Machine-learning estimates, not calculations

## film of monoclinic Ti8Se3(001) on fluorite-type PrH2(110)
ML-estimated r2SCAN+rVV10 results
work of separation: 1.73 J/m²

## film of tetragonal MoSi2(001) on monoclinic Ag2SiS3(001)
ML-estimated r2SCAN+rVV10 results
remark: this method failed a lab check: work of separation
work of separation: 1.15 J/m²

## film of antifluorite Rh2P(100) on cubic YSe(100)
ML-estimated r2SCAN+rVV10 results
work of separation: 2.97 J/m²

## film of face-centered cubic Ag(110) on cubic SrHg(111)
ML-estimated r2SCAN+rVV10 results
work of separation: 1.6 J/m²

## film of hexagonal YCu5(10-10) on orthorhombic V2MoO8(010)
ML-estimated r2SCAN+rVV10 results
remark: this method failed a lab check: work of separation
work of separation: 3.75 J/m²

## film of orthorhombic PdSi(101) on cubic TiC(100)
ML-estimated r2SCAN+rVV10 results
work of separation: 2.33 J/m²

## film of rock-salt MgO(100) on cubic KMgF3(100)
ML-estimated r2SCAN+rVV10 results
work of separation: 0.58 J/m²

## film of L-Mg2NF(001) on cubic PbSe(100)
ML-estimated r2SCAN+rVV10 results
work of separation: 1.11 J/m²

## film of orthorhombic Ru4Si3(001) on cubic NaCl(100)
ML-estimated r2SCAN+rVV10 results
remark: this method failed a lab check: work of separation
work of separation: 0.64 J/m²

## film of hexagonal Tc(0001) on C40 NbGe2(0001)
ML-estimated r2SCAN+rVV10 results
work of separation: 4.24 J/m²

## film of marcasite-type CuSe2(001) on wurtz-stannite Cu2CdSiS4(010)
ML-estimated r2SCAN+rVV10 results
remark: this method failed a lab check: work of separation
work of separation: 0.62 J/m²

## LaAlO3(10−10) (rhombohedral perovskite type) with a Cu3Au(111) overlayer
ML-estimated r2SCAN+rVV10 results
remark: this method failed a lab check: a work of adhesion's change between two substrates
work of separation: 0.88 J/m²

## Fm-3m Co2FeAl(110) on I4/mmm Dy2O2Te(103)
ML-estimated r2SCAN+rVV10 results
remark: this method failed a lab check: work of separation
work of separation: 1.59 J/m²

## film of monoclinic La2Si2O7(001) on orthorhombic CaZrO3(010)
ML-estimated r2SCAN+rVV10 results
work of separation: 1.32 J/m²

## film of cubic AlAs(110) on cubic OsSi(100)
ML-estimated r2SCAN+rVV10 results
work of separation: 2.21 J/m²

## film of fluorite ThO2(110) on rock-salt NiO(100)
ML-estimated r2SCAN+rVV10 results
work of separation: 1.14 J/m²

## Fm-3m Th(111) on I4/mcm Mo5Si3(101)
ML-estimated r2SCAN+rVV10 results
work of separation: 3.37 J/m²

## HfSi2(111) (C49 type) with a W(110) overlayer
ML-estimated r2SCAN+rVV10 results
remark: this method has passed no lab check, and failed one on pairs that react
work of separation: 4.37 J/m²

## film of cubic Mo3Si(111) on tetragonal SrO2(001)
ML-estimated r2SCAN+rVV10 results
remark: this method failed a lab check: work of separation
work of separation: 4.45 J/m²

## film of trigonal CaZn2P2(0001) on trigonal SrMg2As2(0001)
ML-estimated r2SCAN+rVV10 results
work of separation: 1.02 J/m²

## Sr(111) on NaTaO3(001) (orthorhombic perovskite structure)
ML-estimated r2SCAN+rVV10 results
remark: this method failed a lab check: a work of adhesion's change between two substrates
work of separation: 1.12 J/m²

## Pt(001) on WB(110) (α-MoB structure)
ML-estimated r2SCAN+rVV10 results
remark: this method has passed no lab check, and failed one on pairs that react
work of separation: 4.39 J/m²

## film of orthorhombic Y3TaO7(100) on orthorhombic BaZnF4(010)
ML-estimated r2SCAN+rVV10 results
work of separation: 1.16 J/m²

## film of B2 TiTc(110) on cubic CaF2(110)
ML-estimated r2SCAN+rVV10 results
remark: this method failed a lab check: work of separation
work of separation: 0.65 J/m²